Surrogate-model predictions

- zincblende gallium antimonide, interstitial calcium diffusion, +2 charge state: ML-predicted DFT (r2SCAN) migration barrier 1.31 eV
- wurtzite gallium nitride, interstitial arsenic diffusion, +1 charge state: estimated DFT (r2SCAN) migration barrier 1.01 eV
- BN (F-43m), Mg on B's site next to a vacancy of N: ML-predicted hybrid DFT (HSE06) binding energy (positive if they attract) (between neutral defects) 7.07 eV
- diamond-cubic germanium, cobalt–fluorine complex (Co_Ge–F_Ge): ML-predicted hybrid DFT (HSE06) binding energy (positive if they attract) (Co_Ge(0) + F_Ge(+1) → Co_Ge–F_Ge(+1)) 1.23 eV